Values estimated by a neural network:

Formula  Theory  Potential step due to the interface dipole [eV]
Ru(10-10) on top of TcGe(110) (P213)  ML-r²SCAN+rVV10  -0.03
P-3m1 MgCl2(0001) on Fm-3m Rb2Se(110)  ML-r²SCAN+rVV10  0.02